Values estimated by a neural network

crystal & method & remark & barrier height for electrons going from the first layer to the second layer [eV] \\
\hline
junction between In0.3125Al0.25Ga0.4375As and In0.125Al0.875As0.8125Sb0.1875, coherently strained to (110)-oriented InSb & ML-HSE06 + SOC & this method failed a lab check & 0.69 \\
junction between Al0.375In0.625As and Ga0.6875Al0.3125Sb, coherently strained to (001)-oriented InP & ML-HSE06 + SOC & this method failed a lab check & 0.59 \\
Al0.75Ga0.25Sb/Al0.1875Ga0.8125As0.875P0.125 on InP(001) & ML-HSE06 + SOC & this method failed a lab check & -0.44 \\
junction between AlSb0.5625As0.4375 and Ga0.5In0.5As, coherently strained to (110)-oriented GaAs & ML-HSE06 + SOC & this method failed a lab check & -0.12 \\